{"compound": "Cu2CdSiS4", "space_group": "Fmmm", "method": "ML-HSE06 hybrid DFT", "ε∞": 6.02}
{"compound": "Zr2Zn2InSe9", "space_group": "P1", "method": "ML-r2SCAN meta-GGA", "r2SCAN high-frequency relative permittivity": 8.7}
{"compound": "La2HgRuO6", "space_group": "C2/m", "method": "ML-HSE06 hybrid DFT", "ε∞": 5.09}
{"compound": "CdGeP2", "space_group": "I-42d", "method": "ML-r2SCAN meta-GGA", "ε∞": 10.8}
{"compound": "MgZnS2", "space_group": "Pca21", "method": "ML-r2SCAN meta-GGA", "r2SCAN high-frequency relative permittivity": 4.50}
{"compound": "CaYAgSe3", "space_group": "Cmcm", "method": "ML-r2SCAN meta-GGA", "ε∞": 7.02}
{"compound": "Li2CeCl6", "space_group": "P-31c", "method": "ML-HSE06 hybrid DFT", "ε∞": 3.23}
{"compound": "Ba2Zn5Sn3Te6Pt5", "space_group": "C2", "method": "ML-HSE06 hybrid DFT", "ε∞": 14.1}
{"compound": "Cu2CoGeSe4", "space_group": "I-4", "method": "ML-HSE06 hybrid DFT", "ε∞": 9.8}
{"compound": "Cs2ScGaO4", "space_group": "P-3m1", "method": "ML-HSE06 hybrid DFT", "ε∞": 3.68}
{"compound": "MgZnS4", "space_group": "P21/c", "method": "ML-HSEsol", "ε∞": 5.58}
{"compound": "KNaPt2Au2S6", "space_group": "C2", "method": "ML-HSE06 hybrid DFT", "ε∞": 6.23}
{"compound": "MgHfTe3", "space_group": "R-3", "method": "ML-HSE06 hybrid DFT", "ε∞": 10.5}
{"compound": "BaClF (barium fluoride chloride)", "space_group": "P4/nmm", "method": "ML-HSE06 hybrid DFT", "ε∞": 2.77}
{"compound": "CrInMoSO9", "space_group": "P-6m2", "method": "ML-HSE06 hybrid DFT", "ε∞": 3.83}
{"compound": "Cd4BeIn2Te8", "space_group": "I-4m2", "method": "ML-r2SCAN meta-GGA", "r2SCAN high-frequency relative permittivity": 7.96}
{"compound": "FeZnAsO", "space_group": "P4/nmm", "method": "ML-HSE06 hybrid DFT", "ε∞": 12.9}
{"compound": "NaSmSe2", "space_group": "R-3m", "method": "ML-r2SCAN meta-GGA", "r2SCAN high-frequency relative permittivity": 5.59}
{"compound": "Rb5Ag10O6F3", "space_group": "C222", "method": "ML-HSE06 hybrid DFT", "ε∞": 3.60}
{"compound": "LaY2GaO6", "space_group": "P1", "method": "ML-HSE06 hybrid DFT", "ε∞": 3.76}
{"compound": "CsAgCl2", "space_group": "Cmcm", "method": "ML-HSE06 hybrid DFT", "ε∞": 3.02}
{"compound": "Ca3FeTi2O8", "space_group": "Pmc21", "method": "ML-HSE06, on the structure from r²SCAN+U", "ε∞": 4.49}
{"compound": "C30H44N2O4", "space_group": "P-1", "method": "ML-HSE06 hybrid DFT", "ε∞": 2.67}
{"compound": "Mn2Te3O8", "space_group": "C2/c", "method": "ML-r²SCAN+U and HSE06", "ε∞": 3.91}
{"compound": "Rb2Ti4O9", "space_group": "C2/m", "method": "ML-r2SCAN meta-GGA", "ε∞": 4.01}
{"compound": "C2O3", "space_group": "R-3", "method": "ML-HSE06 hybrid DFT", "ε∞": 2.32}
{"compound": "LaSb2TeAsSe3", "space_group": "P-1", "method": "ML-HSE06, on the structure from r²SCAN+rVV10", "HSE06 electronic dielectric constant": 13.7}
{"compound": "MgCa3(TiO3)4", "space_group": "R-3", "method": "ML-HSE06 hybrid DFT", "ε∞": 4.29}
{"compound": "LaBO3 (lanthanum borate)", "space_group": "P21/m", "method": "ML-r2SCAN meta-GGA", "r2SCAN high-frequency relative permittivity": 3.51}
{"compound": "Al3Ga6Fe5Co6O26", "space_group": "C2/c", "method": "ML-r2SCAN meta-GGA", "ε∞": 4.78}
{"compound": "Mg3Ga3TaSi2O14", "space_group": "P321", "method": "ML-r2SCAN meta-GGA", "ε∞": 3.21}
{"compound": "Ba3Pr2Ge3O12", "space_group": "Pm-3n", "method": "ML-r2SCAN meta-GGA", "r2SCAN high-frequency relative permittivity": 3.78}